ML-r²SCAN predicts that Ga2Pt3Sr (P6/mmm, hexagonal) has a predicted band gap of 0.0 eV. ML-r²SCAN gives SrCu2Te2 (P-3m1) a predicted band gap of 1.2 eV.